| Crystal | Theory | Remark | Electron barrier [eV] |
|---|---|---|---|
| HfC on Si(001) | ML-r2SCAN with HSE06 band edges | this method failed a lab check | 0.33 |
| ErGa2/SiGe(001) metal-semiconductor junction | ML-r2SCAN with HSE06 band edges | this method failed a lab check; 4f levels left out | 0.37 |
| Nb2Se3/Si(111) metal-semiconductor junction, with Be segregation | ML-r2SCAN with HSE06 band edges | this method failed a lab check | 0.50 |
| ScB2/InGaP2(001) metal-semiconductor junction | ML-r2SCAN with HSE06 band edges | this method failed a lab check | 0.63 |
| ScB12/InAs(110) metal-semiconductor junction | ML-r2SCAN with HSE06 band edges | this method failed a lab check | -0.62 |
| Ir/O-terminated diamond(110) metal-semiconductor junction | ML-r2SCAN with HSE06 band edges | this method failed a lab check | 3.23 |
| RhSb/AlGaAs2(110) metal-semiconductor junction | ML-r2SCAN with HSE06 band edges | this method failed a lab check | 1.01 |
| Re/4H-SiC(0001) metal-semiconductor junction | ML-r2SCAN with HSE06 band edges | this method failed a lab check | 1.54 |
| Ti3Pt/Ge(110) metal-semiconductor junction | ML-r2SCAN with HSE06 band edges | this method failed a lab check | 0.50 |
| FeCo2Si/ZnO(0001) metal-semiconductor junction | ML-r2SCAN with HSE06 band edges | this method failed a lab check | -0.01 |
| NbPt2/AlGaAs2(110) metal-semiconductor junction | ML-r2SCAN with HSE06 band edges | this method failed a lab check | 0.89 |
| Ir2Si/AlP(001) metal-semiconductor junction | ML-r2SCAN with HSE06 band edges | this method failed a lab check | 0.79 |
| ScRe2/InGaAs2(110) metal-semiconductor junction | ML-r2SCAN with HSE06 band edges | this method failed a lab check | -0.22 |
| AuCu3/GaN(000-1) metal-semiconductor junction | ML-r2SCAN with HSE06 band edges | this method failed a lab check | 2.25 |
| YNi/3C-SiC(001) metal-semiconductor junction | ML-r2SCAN with HSE06 band edges | this method failed a lab check | 0.49 |
| HfNi2Si2/O-terminated diamond(001) metal-semiconductor junction | ML-r2SCAN with HSE06 band edges | this method failed a lab check | 2.98 |
| LaZn4/Ga2AsSb(001) metal-semiconductor junction | ML-r2SCAN with HSE06 band edges | this method failed a lab check | -0.09 |
| TaRh3/Si(111) metal-semiconductor junction | ML-r2SCAN with HSE06 band edges | this method failed a lab check | 0.64 |
| ScPd3/O-terminated diamond(111) metal-semiconductor junction | ML-r2SCAN with HSE06 band edges | this method failed a lab check | 4.10 |
| HfRh3/InGaP2(001) metal-semiconductor junction | ML-r2SCAN with HSE06 band edges | this method failed a lab check | 0.79 |
| Ti3Pd5 on CdSe(0001) | ML-r2SCAN with HSE06 band edges | this method failed a lab check | -0.37 |
| ZrIr3/GaP(001) metal-semiconductor junction | ML-r2SCAN with HSE06 band edges | this method failed a lab check | 1.01 |
| ScRh/GaP(001) metal-semiconductor junction | ML-r2SCAN with HSE06 band edges | this method failed a lab check | 0.90 |
| Hf2Ga on O-terminated diamond(110) | ML-r2SCAN with HSE06 band edges | this method failed a lab check | 3.04 |